Estimated by a model fitted to DFT

[ML-predicted r²SCAN+rVV10] Fm-3m Au(111) on Pna21 LiB3O5(100) (remark: this method failed a lab check: work of separation): interfacial work of separation = 0.55 J/m2
[ML-predicted r²SCAN+rVV10] Bi2O2Te (101) on a RbDyO2 (0001) substrate: interfacial work of separation = 0.31 J/m2
[ML-predicted r²SCAN+rVV10] β-W (100) on a LuRh2 (100) substrate: interfacial work of separation = 5.93 J/m2
[ML-predicted r²SCAN+rVV10] ScNi2 (100) on a Mo (110) substrate: interfacial work of separation = 4.08 J/m2
[ML-predicted r²SCAN+rVV10] RhSi (100) on a MgS (100) substrate (remark: this method failed a lab check: work of separation): interfacial work of separation = 0.66 J/m2
[ML-predicted r²SCAN+rVV10] P63/mmc NbSe2(0001) on P4/mmm CuAu(110): interfacial work of separation = 1.2 J/m2
[ML-predicted r²SCAN+rVV10] TiSi2 (001) (Fddd) on a ZrRh3 (111) substrate: interfacial work of separation = 4.97 J/m2
[ML-predicted r²SCAN+rVV10] MgB2 (10-11) on a Mo2GaC (0001) substrate: interfacial work of separation = 4.28 J/m2